compound, space group, theory, average electron effective mass [mₑ]
CsAg2Cd2Br7, #139, ML-r2SCAN+rVV10, 0.3
ZnMn4O5, #186, ML-r2SCAN+U, 0.3
CsK7Sr8Ta8Se32, #155, ML-r2SCAN, 2.7
Bi2MnTiO6, Pm, ML-r2SCAN+U, 0.5
Na3As, #185, ML-r2SCAN, 0.12
Be2AlPN4, #88, "ML-r2SCAN, without spin-orbit coupling, over all directions", 0.5
Zn2GeS4, Pmn21, ML-r2SCAN, 0.4
CrSi8As7S8, #1, ML-r2SCAN+rVV10, 2.6
Sr3MoN4, #121, ML-r2SCAN, 0.9
BaAc6BiTe6AsS7, #8, ML-r2SCAN+rVV10, 0.4
Pb5BaS6, #12, ML-r2SCAN+rVV10, 0.24
RbPbCl2F, #11, ML-r2SCAN+rVV10, 0.8
Rb7NaMg6Tl6Br20, #1, ML-r2SCAN+rVV10, 0.8
Ge7H11O15Te2Sc3, #2, ML-r2SCAN+rVV10, 2.2
N12H21IO3, #2, ML-r2SCAN+rVV10, 1.7
Si3H4, #62, ML-r2SCAN, 0.6